Machine-learning estimates, not calculations

FeCo(110) on a Ni3C(10-14) substrate; estimated r2SCAN+rVV10; work of separation 4.33 J/m²